Estimated by a model fitted to DFT

Compound, Symmetry, Case, Method, Remark, Result
"zircon, ZrSiO4", -, iodine in place of one oxygen atom paired with substitutional indium on the silicon sublattice, ML-predicted HSE06, -, binding energy (positive if they attract) (Fermi level at the valence band's top) 2.03 eV
4H-SiC, -, Y on Si's site next to a vacancy of Si, ML-HSE06, -, binding energy (positive if they attract) (Y_Si(+1) + v_Si(0) → Y_Si–v_Si(+1)) 1.93 eV
InGaZnO4, P2/m, "Zr at a site normally held by Zn in the first coordination shell of a vacancy left by a missing Zn atom, an ordered alloy", surrogate HSE06, -, E_B (neutral) 5.44 eV
monoclinic HfO2, -, Na occupying one Hf site as a nearest neighbour of a single Cd atom replacing Hf, ML-HSE06, -, binding energy of the pair in charge state 0 0.93 eV
α-GaN, -, F on N's site next to P on Ga's site, ML-predicted HSE06, -, binding energy of the neutral pair 1.6 eV
low quartz (SiO2), -, vacancy of Si next to interstitial Na, estimated HSE06, -, complex binding energy for total charge -3 5.39 eV
sapphire (Al2O3), -, B at a site normally held by Al immediately neighbouring a single Li atom replacing Al, estimated HSE06, shallow levels aren't counted, ε(+1/0) referenced to the valence band edge 0.84 eV
monoclinic ZrO2, -, Ti occupying one Zr site and the Ti-on-Zr substitution side by side, estimated HSE06, -, neutral-state association energy 0.11 eV
bixbyite Y2O3, -, nearest-neighbor pair of zinc at an yttrium site and substitutional nitrogen on the oxygen sublattice, ML-estimated HSE06, -, binding energy (positive if they attract) (Fermi level at mid-gap) 0.27 eV
tetragonal SrTiO3, -, nearest-neighbour configuration of Zr substituting for Ti and a single C atom replacing O, estimated HSE06, shallow levels aren't counted, ε(+4/0) − E_V 2.63 eV
β-Ga2O3, C2/m, 1NN complex of a single Ta atom replacing Ga with C at a site normally held by O, surrogate HSE06, shallow levels aren't counted, +2/0 level below the conduction band minimum 1.53 eV
hexagonal BN, -, Ca_B substitution paired with Mg on the B site, ML-predicted HSE06, shallow levels aren't counted, ε(-1/-2) − E_V 3.65 eV
Y3Al5O12, Ia-3d, "Fe migration by the interstitial mechanism, garnet, charge +1", ML-HSE06, -, rate-limiting migration barrier 0.51 eV
α-quartz GeO2, P3121, first-neighbour pair formed by the Be_i defect and Ga at a site normally held by Ge, ML-HSE06, shallow levels aren't counted, position of the +1/-1 level above the VBM 5.27 eV
CuAu-I ordered InGaAs2, P-4m2, "complex of Sn on the In site and Ta on the Ga site, an ordered alloy", estimated HSE06, -, complex binding energy for total charge +3 -0.53 eV
wurtzite ZnO, P63mc, interstitial vanadium atom next to Al replacing Zn, ML-HSE06, shallow levels aren't counted, triple donor level (+3/+2) below E_c 1.07 eV